# Values estimated by a neural network

Q: What does ML-r2SCAN with HSE06 band edges give for interstitial Br in Li6CdAg2GeBr12 (space group Cmmm) (remark: further charges may be stable)?
A: The transition level above valence band (+1/0) is 0.97 eV.

Q: What does ML-r2SCAN with HSE06 band edges give for S on N's site in Mg2MnN2 (space group P-3m1) (remark: further charges may be stable)?
A: The transition level above valence band (+1/0) is 2.01 eV.

Task: estimate the ML-hybrid DFT (HSE06) result for the point defect O_Mg in Mg4Bi2O9 (space group R-3c) (remark: further charges may be stable).
Answer: transition level above valence band (+1/0) 1.68 eV

Q: What does ML-r2SCAN with HSE06 band edges give for Al on Be's site in BeS (space group F-43m) (remark: further charges may be stable)?
A: The transition level above valence band (+1/0) is 3.97 eV.

Task: estimate the ML-r2SCAN with HSE06 band edges result for vanadium at the O position in Bi4Ra3Ba3O12 (space group P-1) (remark: further charges may be stable).
Answer: transition level above valence band (+1/0) 2.33 eV

Task: estimate the ML-hybrid DFT (HSE06) result for the point defect Sc_Sr in BiAg8Sc7Sr8Se24 (space group Pmmn) (remark: further charges may be stable).
Answer: transition level above valence band (+1/0) 1.48 eV

Task: estimate the ML-r2SCAN with HSE06 band edges result for Cl on O's site in LuTaO4 (space group I41/a) (remark: further charges may be stable).
Answer: transition level above valence band (+1/0) 4.54 eV

Task: estimate the ML-r2SCAN with HSE06 band edges result for the point defect V_Sn in Sn7Ca2O16 (space group R-3) (remark: further charges may be stable).
Answer: transition level above valence band (+1/0) 1.54 eV